RbO(001)/RuGa2(111) stack; ML-r²SCAN+rVV10 with HSE06 band edges; Ev(RbO) - Ev(RuGa2) -0.78 eV
P63/mmc WS2(0001) on P4/nmm PrSF(001); ML-r²SCAN+rVV10 with HSE06 band edges (remark: 4f levels left out); Ev(WS2) - Ev(PrSF) 1.51 eV
InS(010)/Ca4Sb2O(001) stack; ML-r²SCAN+rVV10 with HSE06 band edges; Ev(InS) - Ev(Ca4Sb2O) -1.15 eV
InP(100)/Be2C(111) stack; ML-r²SCAN+rVV10 with HSE06 band edges; Ev(InP) - Ev(Be2C) -0.46 eV
Pnma MoO3(100) on Fm-3m K2O(110), fit 3; ML-r²SCAN+rVV10 with HSE06 band edges; Ev(MoO3) - Ev(K2O) -2.18 eV
R-3 Ba2BiSbO6(10-14) on Pnma SrH2(100); ML-r²SCAN+rVV10 with HSE06 band edges; Ev(Ba2BiSbO6) - Ev(SrH2) 0.33 eV
ZrSiO4(110)/TiNiSn(110) stack; ML-r²SCAN+rVV10 with HSE06 band edges; Ev(ZrSiO4) - Ev(TiNiSn) -4.25 eV
CsN3(110)/MgF2(100) stack; ML-r²SCAN+rVV10 with HSE06 band edges; Ev(CsN3) - Ev(MgF2) 6.19 eV
BeO2H2(001)/Ge(111) stack; ML-r²SCAN+rVV10 with HSE06 band edges; Ev(BeO2H2) - Ev(Ge) -4.99 eV
CuGaS2(110)/Cu2ZnGeS4(110) stack; ML-r²SCAN+rVV10 with HSE06 band edges; Ev(CuGaS2) - Ev(Cu2ZnGeS4) 0.13 eV
CaMg2Bi2(10-11)/GaAs(110) stack; ML-r²SCAN+rVV10 with HSE06 band edges; Ev(CaMg2Bi2) - Ev(GaAs) 0.98 eV
Na2Te(111)/rhombohedral Al2O3(0001) stack; ML-r²SCAN+rVV10 with HSE06 band edges; Ev(Na2Te) - Ev(Al2O3) 2.00 eV